Task: estimate the ML-r2SCAN+rVV10 result for rhombohedral In<sub>2</sub>Ga<sub>2</sub>Te<sub>3</sub> (R-3m, no. 166).
Answer: F<sub>vib</sub> including zero-point energy at 100 K 7.0 meV/atom

Q: What does ML-r2SCAN meta-GGA give for trigonal Er<sub>2</sub>O<sub>2</sub>(CN<sub>2</sub>) (P-3m1, no. 164)?
A: The F<sub>vib</sub> including zero-point energy at 100 K is 83.6 meV/atom.

Q: What does ML-r2SCAN meta-GGA give for monoclinic NaMoO<sub>3</sub>F (P2<sub>1</sub>/m, no. 11)?
A: The F<sub>vib</sub> including zero-point energy at 100 K is 62.5 meV/atom.

Task: estimate the ML-r2SCAN meta-GGA result for orthorhombic Mg<sub>8</sub>Hg<sub>7</sub>Se<sub>14</sub>S (Amm2, no. 38).
Answer: F<sub>vib</sub> including zero-point energy at 100 K 18.2 meV/atom

Task: estimate the ML-r2SCAN meta-GGA result for orthorhombic K<sub>2</sub>CdH<sub>4</sub> (Pnma, no. 62).
Answer: F<sub>vib</sub> including zero-point energy at 100 K 89.9 meV/atom

Q: What does ML-r2SCAN meta-GGA give for Ba2AlSn3 (Pmma)?
A: The F<sub>vib</sub> including zero-point energy at 100 K is 10.5 meV/atom.

Task: estimate the ML-r2SCAN meta-GGA result for cubic La<sub>5</sub>YTe<sub>4</sub>Rh<sub>2</sub> (Pm-3m, no. 221).
Answer: F<sub>vib</sub> including zero-point energy at 100 K 8.7 meV/atom

Q: What does ML-r2SCAN meta-GGA give for tetragonal Ca<sub>2</sub>Y<sub>2</sub>Zr<sub>4</sub>SnN<sub>10</sub> (P4, no. 75)?
A: The F<sub>vib</sub> including zero-point energy at 100 K is 60.9 meV/atom.

Task: estimate the ML-r2SCAN meta-GGA result for monoclinic NiTe<sub>2</sub>O<sub>5</sub> (P2<sub>1</sub>/c, no. 14).
Answer: F<sub>vib</sub> including zero-point energy at 100 K 60.8 meV/atom

Q: What does ML-r2SCAN+rVV10 give for orthorhombic ordered Hg<sub>0.5</sub>Zn<sub>0.5</sub>S (Pmn2<sub>1</sub>, no. 31)?
A: The F<sub>vib</sub> including zero-point energy at 100 K is 25.5 meV/atom.

Task: estimate the ML-r2SCAN+rVV10 result for rhombohedral SrSn<sub>2</sub>P<sub>2</sub> (R-3m, no. 166).
Answer: F<sub>vib</sub> including zero-point energy at 100 K 23.7 meV/atom

Q: What does ML-r2SCAN+U give for monoclinic Mn<sub>2</sub>CrO<sub>3</sub>(PO<sub>4</sub>) (Cm, no. 8)?
A: The F<sub>vib</sub> including zero-point energy at 100 K is 81.8 meV/atom.

Task: estimate the ML-r2SCAN meta-GGA result for triclinic Ba<sub>24</sub>Sr<sub>11</sub>VO<sub>36</sub> (P1, no. 1).
Answer: F<sub>vib</sub> including zero-point energy at 100 K 31.5 meV/atom

Q: What does ML-r2SCAN+rVV10 give for NaMg3TlI8 (C2/m)?
A: The F<sub>vib</sub> including zero-point energy at 100 K is 6.5 meV/atom.

Task: estimate the ML-r2SCAN+U result for orthorhombic CrS (Cccm, no. 66).
Answer: F<sub>vib</sub> including zero-point energy at 100 K 38.6 meV/atom

Task: estimate the ML-r2SCAN meta-GGA result for RbLaS4 (#125).
Answer: F<sub>vib</sub> including zero-point energy at 100 K 27.6 meV/atom

Q: What does ML-r2SCAN meta-GGA give for Ni5S8 (C2/m)?
A: The F<sub>vib</sub> including zero-point energy at 100 K is 44.8 meV/atom.

Task: estimate the ML-r2SCAN+U result for monoclinic ScAsO<sub>4</sub> (P2<sub>1</sub>/c, no. 14).
Answer: F<sub>vib</sub> including zero-point energy at 100 K 75.4 meV/atom

Task: estimate the ML-r2SCAN+U result for rhombohedral Mg<sub>2</sub>AlTaO<sub>6</sub> (R3, no. 146).
Answer: F<sub>vib</sub> including zero-point energy at 100 K 75.7 meV/atom

Task: estimate the ML-r2SCAN+rVV10 result for rhombohedral CeHSeBr (R3m, no. 160).
Answer: F<sub>vib</sub> including zero-point energy at 100 K 55.6 meV/atom

Q: What does ML-r2SCAN meta-GGA give for orthorhombic RbGa<sub>9</sub>Co<sub>3</sub> (Fddd, no. 70)?
A: The F<sub>vib</sub> including zero-point energy at 100 K is 23.6 meV/atom.

Q: What does ML-r2SCAN+U give for monoclinic Mg<sub>2</sub>Mn<sub>2</sub>TiO<sub>8</sub> (C2/m, no. 12)?
A: The F<sub>vib</sub> including zero-point energy at 100 K is 77.0 meV/atom.

Q: What does ML-r2SCAN meta-GGA give for V3Ge (P63/mmc)?
A: The F<sub>vib</sub> including zero-point energy at 100 K is 37.5 meV/atom.

Task: estimate the ML-r2SCAN meta-GGA result for Ag2In12ErCa3I4 (#166).
Answer: F<sub>vib</sub> including zero-point energy at 100 K 6.0 meV/atom

Q: What does ML-r2SCAN meta-GGA give for orthorhombic CaTi<sub>2</sub>O<sub>5</sub> (Pbam, no. 55)?
A: The F<sub>vib</sub> including zero-point energy at 100 K is 69.1 meV/atom.

Q: What does ML-r2SCAN meta-GGA give for monoclinic Cu<sub>3</sub>TaTeSe<sub>2</sub>S (Cm, no. 8)?
A: The F<sub>vib</sub> including zero-point energy at 100 K is 24.1 meV/atom.

Task: estimate the ML-r2SCAN meta-GGA result for cubic BaN (Fm-3m, no. 225).
Answer: F<sub>vib</sub> including zero-point energy at 100 K 30.2 meV/atom

Q: What does ML-r2SCAN meta-GGA give for monoclinic PrY<sub>3</sub>Te<sub>6</sub> (P2<sub>1</sub>/m, no. 11)?
A: The F<sub>vib</sub> including zero-point energy at 100 K is 11.9 meV/atom.

Task: estimate the ML-r2SCAN+rVV10 result for tetragonal Sn<sub>5</sub>Hg<sub>3</sub>Sb<sub>7</sub>As<sub>3</sub> (I-42d, no. 122).
Answer: F<sub>vib</sub> including zero-point energy at 100 K 9.7 meV/atom

Q: What does ML-r2SCAN+rVV10 give for tetragonal GeAs<sub>2</sub>Se<sub>5</sub> (P4/mmm, no. 123)?
A: The F<sub>vib</sub> including zero-point energy at 100 K is 15.5 meV/atom.

Task: estimate the ML-r2SCAN+rVV10 result for tetragonal HgGa<sub>2</sub>Te<sub>4</sub> (I-4, no. 82).
Answer: F<sub>vib</sub> including zero-point energy at 100 K 11.9 meV/atom

Task: estimate the ML-r2SCAN meta-GGA result for cubic ScCo<sub>3</sub> (Pm-3m, no. 221).
Answer: F<sub>vib</sub> including zero-point energy at 100 K 30.2 meV/atom